These calculated values have been blurred a little, so none is exact

When diffusion of interstitial Br in hafnium oxide [P21/c, monoclinic] (monoclinic, q = +1) is calculated with approximate r2SCAN meta-GGA, the (1 0 0) in-plane migration barrier is 1.65 eV.